Learned estimates of DFT results for materials that may not exist:

| formula | symmetry | method | remark | result |
|---|---|---|---|---|
| hexagonal LaZn5(0001)/hcp Er(0001) interface | - | ML-r2SCAN+rVV10 | this method failed a lab check | W_sep 3.17 J m⁻² |
| Ti5ZnSb3 | P63/mcm | ML-r²SCAN | - | shear elastic modulus 77 GPa |
| orthorhombic MgCdC2O6 | Cmm2 | ML-r²SCAN | - | direction-averaged coefficient of linear thermal expansion (CLTE) at 300 K 9.4 ppm/°C |
| monoclinic AgNb6LiSe3S3 | P2_1/m | ML-HSE | - | predicted Eg 0.00 eV |